Neural-network predictions:

When the GaN–a-B$_{0.8}$Sc$_{0.2}$O$_{1.5}$ interface is calculated with ML-r2SCAN with hybrid band edges (remark: a learned potential made the glass; this method failed a lab check), the electron barrier is 3.9 eV.
We ran ML-r2SCAN with hybrid band edges on the GaN–a-Hf$_{0.6}$Ba$_{0.4}$O$_{1.6}$ interface (remark: a learned potential made the glass; this method failed a lab check) and found that its electron barrier is 1.9 eV.
We ran ML-r2SCAN with hybrid band edges on amorphous Tm0.9Ga0.1O1.5 on InAlAs2 (remark: a learned potential made the glass; this method failed a lab check; 4f levels left out) and found that its electron barrier is 1.5 eV.
We ran ML-r2SCAN with hybrid band edges on amorphous Ba0.9Mg0.1O1 on Ga2AsSb (remark: a learned potential made the glass; this method failed a lab check) and found that its electron barrier is 1.5 eV.
When the 4H-SiC–a-Ba$_{0.7}$Ni$_{0.3}$O interface is calculated with ML-r2SCAN with hybrid band edges (remark: a learned potential made the glass; this method failed a lab check), the electron barrier is 0.0 eV.
When the single-layer MoS$_{2}$–a-ScO$_{0.91}$N$_{0.39}$ interface is calculated with ML-r2SCAN with hybrid band edges (remark: a learned potential made the glass; this method failed a lab check), the electron barrier is 2.3 eV.
When the Ga$_{2}$AsSb–a-Sc$_{0.7}$Si$_{0.3}$O$_{1.65}$ interface is calculated with ML-r2SCAN with hybrid band edges (remark: a learned potential made the glass; this method failed a lab check), the electron barrier is 3.0 eV.
We ran ML-r2SCAN with hybrid band edges on the GaN–a-Sr$_{0.5}$Ta$_{0.5}$O$_{1.5}$N$_{0.17}$ interface (remark: a learned potential made the glass; this method failed a lab check) and found that its electron barrier is 1.8 eV.
When the Si$_{3}$Ge–a-Si$_{0.6}$Er$_{0.4}$O$_{1.8}$ interface is calculated with ML-r2SCAN with hybrid band edges (remark: a learned potential made the glass; this method failed a lab check; 4f levels left out), the electron barrier is 2.6 eV.
We ran ML-r2SCAN with hybrid band edges on the InGaP$_{2}$–a-Ge$_{0.9}$Lu$_{0.1}$O$_{1.95}$ interface (remark: a learned potential made the glass; this method failed a lab check) and found that its electron barrier is 0.9 eV.
We ran ML-r2SCAN with hybrid band edges on the single-layer WSe$_{2}$–a-TaO$_{1.82}$N$_{0.45}$ interface (remark: a learned potential made the glass; this method failed a lab check) and found that its electron barrier is 0.0 eV.
When the 4H-SiC–a-Sc$_{0.8}$Ti$_{0.2}$O$_{1.6}$ interface is calculated with ML-r2SCAN with hybrid band edges (remark: a learned potential made the glass; this method failed a lab check), the electron barrier is 0.2 eV.
When the GaP–a-Pr$_{0.9}$Hf$_{0.1}$O$_{1.55}$ interface is calculated with ML-r2SCAN with hybrid band edges (remark: a learned potential made the glass; this method failed a lab check; 4f levels left out), the electron barrier is 1.2 eV.
When the GaN–a-Ta$_{0.7}$Ge$_{0.3}$O$_{2.35}$ interface is calculated with ML-r2SCAN with hybrid band edges (remark: a learned potential made the glass; this method failed a lab check), the electron barrier is 1.5 eV.
When the 4H-SiC–a-Zr$_{0.6}$Sc$_{0.4}$O$_{1.5}$ interface is calculated with ML-r2SCAN with hybrid band edges (remark: a learned potential made the glass; this method failed a lab check), the electron barrier is 0.3 eV.
When the 4H-SiC–a-Si$_{0.9}$Zr$_{0.1}$O$_{1.71}$N$_{0.19}$ interface is calculated with ML-r2SCAN with hybrid band edges (remark: a learned potential made the glass; this method failed a lab check), the electron barrier is 2.5 eV.